Estimates only: a machine-learned model predicted what each named method would give, and no value below is a calculation or measurement. Some random noise has been added.

We report the surrogate r2SCAN segregation energy per dopant atom for an interstitial Sc atom at the interface of Sn (white tin) on Ge(111) (remark: an idealized interface) as about -2.56 eV.
The value we adopt for the surrogate HSE06 overall cluster binding energy (all species neutral, positive when more stable than the fully separated parts) of the dopant-decorated vacancy GeIn2V in Si is 3.7 eV.
The surrogate r2SCAN+rVV10 value of the interfacial work of separation (both surfaces relaxed, impurity retained by the one that binds it more strongly) for NiAl(110) on MoB(110) (α-MoB structure) with B at 0.17 monolayer coverage trapped beneath the film (remark: this method has passed no lab check, and failed one on pairs that react) is 3.6 J/m².
With the surrogate r2SCAN functional, the bulk-to-interface transfer energy (dopant energy at the best interface site minus that in the semiconductor) for an extra Co atom between lattice sites sitting between the LaGe (relaxed from COD 7222537) film and the Si(001) surface (remark: an idealized interface) works out to -1.8 eV.
According to surrogate HSE06, the association energy (energy released on pairing, with all species neutral) for a single Co interstitial immediately neighbouring interstitial Mo in zinc-blende CdTe equals 2.77 eV.
For vanadium occupying one Si site adjacent to an extra Sc atom between lattice sites in SiGe, the pair binding energy (neutral charge states, negative if unbound) at the surrogate HSE06 level of theory is 1.6 eV.
